crystal, method, remark, interfacial work of separation [J/m²]
Fm-3m Pt(111) on Pm-3m TmMg(110), ML-r²SCAN+rVV10, this method failed a lab check, 5.00
bcc Nb(110) on top of tetragonal CuAlSe2(101), ML-r²SCAN+rVV10, this method failed a lab check, 2.14
Pm-3m FeRh(110) on P-6m2 WN(10-10), ML-r²SCAN+rVV10, this method failed a lab check, 2.84
orthorhombic ScAlN2(110) [wurtzite (10-10)] on top of α-Mg3Sb2(10-11), ML-r²SCAN+rVV10, this method failed a lab check, 1.26